ML estimates for possibly hypothetical materials (not simulated directly)

A Mn substitutional on Al (Mn(Al)) in orthorhombic Al₂O₃ (Pbcn) was studied in ML-r2SCAN with HSE06 band edges (remark: further charges may be stable), where its (1−/0) charge transition level above the VBM equals 4.11 eV.
Within ML-r2SCAN+rVV10 with HSE06 band edges, a N substitutional on As (N(As)) in tetragonal CdAs₂ (I4₁22) (remark: further charges may be stable) is found to have a (1−/0) charge transition level above the VBM of 1.09 eV.
Within ML-HSE06, a Cr substitutional on Ga (Cr(Ga)) in monoclinic Ga₂O₃ (C2/m) (remark: further charges may be stable) is found to have a (1−/0) charge transition level above the VBM of 4.38 eV.
A N substitutional on O (N(O)) in monoclinic LiC₂O₂ (C2/m) was studied in ML-DD-RSH-CAM (remark: further charges may be stable), where its (1−/0) charge transition level above the VBM equals 3.83 eV.
Within ML-HSE06, Li on Sr's site in Sr6MgHf(LaO3)6 (R-3) (remark: further charges may be stable) is found to have a (1−/0) charge transition level above the VBM of 0.79 eV.
Ir on Sn's site in Cd2SnSiP4 (I-4) was studied in ML-HSE06 (remark: further charges may be stable), where its (1−/0) charge transition level above the VBM equals 1.22 eV.
A Fe substitutional on S (Fe(S)) in cubic Ba₅V₂P₅SO₁₁ (P2₁3) was studied in ML-HSE06 (remark: further charges may be stable), where its (1−/0) charge transition level above the VBM equals 1.39 eV.
An In substitutional on Sn (In(Sn)) in monoclinic TiSnO₃ (P2₁/m) was studied in ML-r2SCAN+rVV10 with HSE06 band edges (remark: further charges may be stable), where its (1−/0) charge transition level above the VBM equals 1.29 eV.
An O substitutional on S (O(S)) in hexagonal SnS₂ (P6₃mc) was studied in ML-r2SCAN+rVV10 with HSE06 band edges (remark: further charges may be stable), where its (1−/0) charge transition level above the VBM equals 2.54 eV.
Interstitial As (Asᵢ) in cubic Zn₃As₂S₆ (I4̄3m) was studied in ML-DD-RSH-CAM (remark: further charges may be stable), where its (1−/0) charge transition level above the VBM equals 2.40 eV.
A C substitutional on N (C(N)) in tetragonal LiGaGe₂N₄ (I4̄2m) was studied in ML-HSE06 (remark: further charges may be stable), where its (1−/0) charge transition level above the VBM equals 1.77 eV.
A F substitutional on O (F(O)) in barite (BaSO₄) was studied in ML-r2SCAN with HSE06 band edges (remark: further charges may be stable), where its (1−/0) charge transition level above the VBM equals 3.50 eV.
Within ML-r2SCAN with HSE06 band edges, interstitial As (Asᵢ) in orthorhombic ordered Ga₀.₂₅Al₀.₇₅As (Pmn2₁) (remark: further charges may be stable) is found to have a (1−/0) charge transition level above the VBM of 1.05 eV.
Within ML-r2SCAN+rVV10 with HSE06 band edges, a Li substitutional on Mg (Li(Mg)) in tetragonal Cu₂MgGeTe₄ (I4̄2m) (remark: further charges may be stable) is found to have a (1−/0) charge transition level above the VBM of 0.04 eV.
Cl on O's site in C30H32N6O2 (C2) was studied in ML-DD-RSH-CAM (remark: further charges may be stable), where its (1−/0) charge transition level above the VBM equals 4.76 eV.
A vacant Tl site (Va(Tl)) in trigonal TlScZr₂Se₆ (P3̄1m) was studied in ML-DD-RSH-CAM (remark: further charges may be stable), where its (1−/0) charge transition level above the VBM equals 0.00 eV.